Formula; Space group; System; Functional; Remark; Result
KDyS₂(101̄4) (R3̄m) grown on BaTiO₃(210) (P4mm); -; -; ML-r2SCAN+rVV10 with HSE06 band edges; 4f levels left out; valence-band edge of KDyS₂ above that of BaTiO₃ 1.04 eV
BaFe₂(As₂O₇)Cl₂ (010); Pmmn; from the bulk band edges; ML-HSE06 hybrid DFT; -; E_vac − E_VBM 6.19 eV